Estimates, from a fitted model

Columns: ML-estimated total thermal conductivity [W/(m K)]; ML-estimated Debye temperature [K]; ML-estimated linear thermal expansion coefficient [10⁻⁶/K]; ML-estimated formation enthalpy [eV/at.]; ML-estimated atomic volume [Å³ per atom]
CaP4 [P-1]: 3.14 362 10.8 -0.60 21.1
Cd0.88Mg0.12O: 4.80 328 10.8 -1.50 13.34
Li0.77Ag0.23InO2: 3.63 393 13.9 -1.83 11.74
K3V6O13: 2.46 396 17.0 -2.51 13.70
LaTi2AgSe6: 0.53 227 15.0 -1.30 22.8
Re3S4O: 5.5 261 9.7 -0.69 17.49
YbScSe3: 1.31 230 12.8 -1.93 24.1
Fe2Zn5V4H2O18: 2.22 457 7.9 -2.01 11.34
DyScAs: 9.1 315 11.6 -1.21 22.4
CaEu2O4 [Pnma]: 3.49 378 10.4 -3.39 14.57
Cs3As2Br6Cl3: 0.346 137 38.2 -1.31 34.2
Hg3Te2F2: 0.53 126 26.4 -0.85 23.3
Rb3NdAs2O8: 1.49 300 21.3 -2.31 17.30
Sc0.5In0.5N: 8.8 565 9.6 -1.07 11.87
Mg0.999Tm0.001WO4: 4.41 454 8.1 -2.63 10.96
LaTiSeO: 2.93 295 13.4 -2.48 18.60
K3.85Na0.15Nb6S17: 1.28 227 19.9 -1.17 23.8
RbEuF3: 1.95 253 20.7 -3.60 20.4
Li3ZrBi2: 2.51 238 18.9 -0.61 20.7
SmRuSb3: 6.9 241 11.6 -0.65 23.5
HoCdSn: 8.4 238 15.3 -0.57 25.0
AlInO3 [Pnma]: 8.1 618 7.4 -2.65 10.18
platinum(II) iodide: 2.54 120 22.5 -0.16 32.3
SrAg2SnSe4: 0.494 164 15.4 -0.78 26.5